Estimated by a model fitted to DFT

crystal; symmetry; case; theory; result
B4 ZnO; -; Mn atom occupying a Zn site next to the Zn vacancy; ML-predicted HSE06; complex binding energy, Mn_Zn(0) + v_Zn(-1) → Mn_Zn–v_Zn(-1) 1.03 eV
HfZrO4; Pc; nearest-neighbor pair of sodium in place of one zirconium atom and aluminum substituting for zirconium, an ordered alloy; surrogate HSE06; equilibrium binding energy at the host's own trapped hole's level 0.88 eV